A fitted model's guesses

compound, space group, theory, C_abs/V of a small sphere in water (700–1350 nm) [μm²/μm³]
PbNi2Mg2, Cmmm, ML-r2SCAN, 4.96
LaPd4Rh2, I4/mmm, ML-r2SCAN, 4.92
Sn2Pd3Y, P6_3/mmc, ML-r2SCAN, 6.33
AuSn7AlBa2, C2/m, ML-r2SCAN, 3.95
IrRuVMg, F-43m, ML-r2SCAN, 1.81
Sr2AuCu3Sn4, P-4m2, ML-r2SCAN, 5.54
Y2MgTaGe2Bi2, Pmm2, ML-r²SCAN+rVV10, 4.79
AlCa2Mg5, I4/mmm, ML-r2SCAN, 3.03
Pd14Co3Al5Sc4, P2_1, ML-r2SCAN, 4.83
Sr5PdY2, Pbam, ML-r2SCAN, 7.51
CoGdSi2, Cmcm, ML-r2SCAN, 7.84
Co2PrB2, I4/mmm, ML-r2SCAN, 6.04
SnNi2LaP, P4/nmm, ML-r2SCAN, 7.46
Pt6Ba2GeAs, R-3m, ML-r2SCAN, 6.69
Co2TiSi3, P4/mmm, ML-r2SCAN, 5.46
FeV2Tl3TiTm5, Pmn2_1, ML-r2SCAN, 4.81